Estimated by a model fitted to DFT

When vacancy-mediated Re_Ga (V_Ga partner) [-4] in GaN [P63mc] (wurtzite) is calculated with estimated r2SCAN, the migration energy is 2.46 eV. We ran ML-predicted r2SCAN on Ru_N bound to a nearest-neighbour N vacancy in TaN (WC-type) and found that its energy barrier for diffusion (excluding formation) is 4.98 eV. We ran ML-r2SCAN on the +2 state of Sr on interstitial sites in YF3 [Pnma] (orthorhombic) and found that its migration barrier is 1.59 eV. We ran ML-estimated r2SCAN on the Nb_La-V_La pair, q = -3 in La2O3 (hexagonal) and found that its migration barrier is 1.92 eV.